Formula & Space group & System & Theory & Remark & Result \\
\hline
ScRu/GaP(110) stack & - & - & ML-r2SCAN with HSE06 band edges & this method failed a lab check & φ$_{Bn}$ 1.09 eV \\
body-centered tetragonal In(101) contact to orthorhombic K$_2$PtS$_2$(011) & - & - & ML-r2SCAN+rVV10 with HSE06 band edges & this method failed a lab check & φ$_{Bn}$ 0.94 eV \\
TiH8C7Br2O & P63/m & - & ML-HSE06 with spin-orbit coupling where it matters, over all directions & - & electron effective mass m* 9.0 mₑ \\
Ir5Ga4Al & P4/mmm & (100) surface & ML-r2SCAN & - & surface formation energy 1.61 J/m2 \\